Calculated results with some random noise added

{"formula": "monoclinic HfO2", "sg": "P21/c", "case": "Si occupying one Hf site as a nearest neighbour of one Ti atom in place of a host Hf atom", "xc": "approximate HSE06", "binding energy (positive if they attract) (Si_Hf(-1) + Ti_Hf(-1) → Si_Hf–Ti_Hf(-2)) [eV]": 0.25}
{"formula": "α-Al2O3", "case": "Ca_Al substitutional defect next to a vacant Al site", "xc": "approximate HSE06", "remark": "Ca_Al–v_Al(-1) can rearrange into a lower defect; Ca_Al–v_Al can rearrange into a lower defect; v_Al can rearrange into a lower defect", "binding energy of the -1 complex [eV]": 1.12}